crystal  space group  theory  predicted E$_{g}$ [eV]
monoclinic P64 Sb1 V15  C2  ML-HSE06  0.56
Si2B3O7N  R32  ML-HSE06  7.15